None of the values below was calculated or measured; each is a machine-learned estimate of what the named method would yield. Some random noise has been added.

The table lists the estimated HSE binding energy (positive if they attract) (between neutral defects) for Ag on Ge's site next to Pd on Ge's site in zinc-blende SiGe (F-43m, an ordered alloy) as 0.50 eV.
Next is a vacant site bordered by one Mg and three Sn in substitutional positions in diamond cubic Si (remark: all defects neutral), where estimated HSE puts the total vacancy-dopant binding energy at about 4.52 eV.
In the case of Fe_i–Fe_Si in zincblende SiGe (an ordered alloy), the binding energy of the complex (energy cost of separating the pair) for neutral pair from neutral constituents from estimated HSE is 1.5 eV.
We consider an Au_Si-Zn_i pair in zinc-blende SiGe (modeled as an ordered alloy), for which the estimated HSE pairing energy (positive means attraction) for neutral defects is 1.5 eV.
Estimated HSE predicts the complex binding energy for neutral defects (> 0 is attractive) for the Hf-W pair (Hf_Si–W_Si) in elemental silicon (Si) to be 2.10 eV.
At the estimated HSE level, the binding energy of the complex for neutral defects (positive if bound) for Bi on Si's site next to interstitial H in zinc-blende SiGe (F-43m, an ordered alloy) is about 0.6 eV.
When a Ta interstitial defect paired with a substitutional Cr atom (Ta_i–Cr_Si) in Si-I is treated with estimated HSE, the pair binding energy (neutral pair from neutral constituents, positive if bound) is 2.5 eV.
The entry for an interstitial Co atom added to the vacancy-dopant cluster Sb3V in diamond cubic Si records the estimated HSE trapping energy (energy released when the neutral cluster binds one more neutral interstitial) as 2.47 eV.
The table lists the estimated HSE association energy for neutral defects (isolated defects minus complex) for Sc on Ge's site next to interstitial H in zinc-blende SiGe (F-43m, an ordered alloy) as 1.98 eV.
Note that the estimated HSE E_b (isolated defects minus complex) for neutral defects for the complex formed by Ba replacing Ge and Na replacing Ge in zinc blende Si₀.₅Ge₀.₅ (modeled as an ordered alloy) is 2.6 eV.
Note on Se on Ge's site next to W on Ge's site in zinc-blende SiGe (F-43m, an ordered alloy): binding energy (positive if they attract) (between neutral defects) with estimated HSE is 1.81 eV.
